# ML estimates for real and hypothetical materials (not first-principles results)

[ML-r²SCAN+rVV10] Tm₂BeTe₄ (Pnma): volume = 30.8 Å³ per atom